Estimated by a model fitted to DFT

Si-I, nearest-neighbor pair of a Pt_Si substitution and gold at a silicon site by surrogate HSE06 => pair binding energy for a Fermi level at the valence band's top 1.16 eV
monoclinic HfO2 [P21/c], lanthanum in place of one hafnium atom next to a Ni_Hf substitution by ML-predicted HSE06 (remark: shallow levels aren't counted) => thermodynamic 0/-1 level above the valence band 1.24 eV
3C-SiC, C-site Cu with an adjacent C vacancy with charge +1 by surrogate r2SCAN => diffusion barrier 4.43 eV
theta-Al2O3, In_Al-Mg_Al pair by ML-HSE06 (remark: shallow levels aren't counted) => energy of the +1/0 transition above the valence band top 0.18 eV
α-quartz SiO2 [P3221], vacancy on the Si sublattice next to the B-on-Si substitution by ML-HSE06 => binding energy (positive if they attract) (B_Si(+1) + v_Si(0) → B_Si–v_Si(+1)) 2.02 eV
HfZrO4 [Pc], Cd atom occupying a Hf site paired with a Cu_Hf substitution, an ordered alloy by ML-estimated HSE06 => binding energy (attraction positive) for Cd_Hf(+1) + Cu_Hf(+1) → Cd_Hf–Cu_Hf(+2) 0.7 eV